These calculated values have been blurred a little, so none is exact.

With the approximate r²SCAN functional, the segregation energy from bulk In₀.₅Al₀.₅P for Sn in place of Al, Ga or In at the interface of In0.5Al0.5P on In0.5Ga0.5P(001) (0.78×10¹⁴ per cm²) works out to -0.01 eV.
For interstitial Cu at the AlN/GaN(0001) interface (2.85×10¹⁴/cm²), we find the approximate HSE06 segregation energy from bulk GaN to be 0.19 eV.
Result for substitutional Te on Ge or Si sites at the Si₀.₅Ge₀.₅/Si(110) interface (1.19×10¹⁴/cm²) (remark: the alloy is an ordered stand-in), approximate HSE06 level, segregation energy from bulk Si: about -0.1 eV.
As for Bi in place of As or P at the interface of In0.5Al0.5As on InP(001) (1.43×10¹⁴ per cm²), the segregation energy from bulk In₀.₅Al₀.₅As with approximate r²SCAN comes out at -0.1 eV.
Method: approximate HSE06; property: segregation energy from bulk Si₀.₇₅Ge₀.₂₅; structure: substitutional In on Ge or Si sites at the Si/Si₀.₇₅Ge₀.₂₅(001) heterointerface (1.66×10¹⁴/cm²) (remark: the alloy is an ordered stand-in); value: about -0.07 eV.
Checked the approximate r²SCAN segregation energy from bulk In₀.₅Ga₀.₅As for Cd substituting for Ga or In at the In₀.₅Ga₀.₅As/InP(001) interface (0.72×10¹⁴/cm²) and got about 0.14 eV.
Method: approximate r²SCAN; property: segregation energy from bulk GaN; structure: B in place of Ga or In at the interface of In0.25Ga0.75N on GaN(0001) (2.85×10¹⁴ per cm²); value: about -0.61 eV.
Entry for Li as an interstitial at the interface of Si0.75Ge0.25 on Si(110) (0.6×10¹⁴ per cm²) (remark: the alloy is an ordered stand-in): approximate r²SCAN segregation energy from bulk Si = about -0.14 eV.
